Machine-learning estimates, not calculations

compound  symmetry  case  functional  remark  result
θ-Al2O3  -  S_O substitution next to W replacing an Al atom  ML-estimated HSE06  -  binding energy with pair and constituents neutral 0.6 eV
Y2O3  -  +2 state of Si in interstitial configuration, bixbyite  ML-r2SCAN  -  diffusion barrier 2.01 eV
monoclinic ZrO2  P21/c  complex of the O vacancy and the V_O defect at nearest-neighbour separation  estimated HSE06  shallow levels aren't counted  transition level for +2/+1 relative to the VBM 3.76 eV
silicon  -  Ni interstitial and Pd on the Si sublattice on neighbouring sites  ML-predicted HSE06  -  binding energy at E_F = the valence band's top 0.36 eV
HfZrO4  Pc  single Sr atom replacing Zr paired with F occupying one O site at nearest-neighbour distance, an ordered alloy  ML-HSE06  -  complex binding energy for total charge +1 0.54 eV
wurtzite AlN  -  complex of a single Cl interstitial and one Si atom in place of a host Al atom at nearest-neighbour separation  ML-HSE06  shallow levels aren't counted  +2/+1 thermodynamic level (from VBM) 2.42 eV
4H-SiC  -  Be on Si's site next to Bi on Si's site  ML-predicted HSE06  -  binding energy for Be_Si(-2) + Bi_Si(+1) → Be_Si–Bi_Si(-1) 1.25 eV
bulk 2H-WSe2  -  1NN complex of Ge at a site normally held by W with Ge at a site normally held by W  surrogate HSE06  -  binding energy, neutral complex from neutral partners -0.05 eV
tungstenite (WS2)  P63/mmc  Se_S substitutional defect next to a single W vacancy  ML-predicted HSE06  -  association energy for Se_S(0) + v_W(-2) → Se_S–v_W(-2) 0.2 eV
B4 ZnO  -  Li_i interstitial beside a Be_i interstitial  estimated HSE06  -  reaction energy gain for Be_i(+2) + Li_i(+1) → Be_i–Li_i(+3) -0.85 eV
rock-salt MgO  -  In at a site normally held by Mg and Sc on the Mg sublattice on neighbouring sites  surrogate HSE06  shallow levels aren't counted  position of the +1/0 level above the VBM 5.96 eV
zinc-blende ZnTe  -  F on Te's site next to interstitial Li  ML-estimated HSE06  shallow levels aren't counted  transition level above valence band (+2/0) 1.15 eV
zinc-blende InP  F-43m  Al_In-H_i complex  ML-estimated HSE06  shallow levels aren't counted  +1/-1 level, VBM-referenced 1.3 eV
β-Ga2O3  -  F on O's site next to Sc on Ga's site  ML-predicted HSE06  -  equilibrium binding energy at mid-gap 0.08 eV
ferroelectric orthorhombic HfO2  -  Fe_i defect as a nearest neighbour of the Be_Hf substitutional defect  ML-estimated HSE06  shallow levels aren't counted  transition level for +1/0 relative to the VBM 2.56 eV
c-In2O3  -  complex of substitutional Br on the O sublattice and Mo replacing an In atom  ML-estimated HSE06  shallow levels aren't counted  transition level above valence band (+4/+3) 1.24 eV
In0.5Ga0.5As, with In and Ga in alternate (001) planes (the real alloy is mostly random)  -  carbon interstitial paired with interstitial hydrogen  surrogate HSE06  -  binding energy (attraction positive) for C_i(0) + H_i(+1) → C_i–H_i(+1) 1.04 eV
ceria (CeO2)  Fm-3m  P on O's site next to interstitial vanadium (V, which isn't a vacancy)  ML-estimated HSE06 hybrid DFT  shallow levels aren't counted  transition level above valence band (+2/+1) 2.62 eV
zinc-blende SiGe  F-43m  As on Si's site next to interstitial vanadium (V, which isn't a vacancy), an ordered alloy  ML-HSE06 hybrid DFT  shallow levels aren't counted  (0/+1) donor level above the valence band 0.83 eV
MoS2  -  interstitial H in the +1 charge state, bulk 2H  ML-estimated r2SCAN  -  energy barrier for diffusion (excluding formation) 0.55 eV
Si2N2O  Cmc21  N on Si's site next to S on N's site  estimated HSE06  -  pair binding energy for a Fermi level at the valence band's top 0.18 eV
SiO2  P3221  vanadium migration by the interstitial mechanism, α-quartz, charge 0  ML-predicted DFT (r2SCAN)  -  migration barrier 0.84 eV
zinc-blende GaAs  F-43m  interstitial fluorine next to a Li_i interstitial  ML-estimated HSE06  -  binding energy (positive if they attract) (F_i(-1) + Li_i(+1) → F_i–Li_i(0)) 0.55 eV
SnO2  P42/mnm  vanadium migration by the interstitial mechanism, rutile, charge +2  surrogate HSE06  -  migration barrier 0.97 eV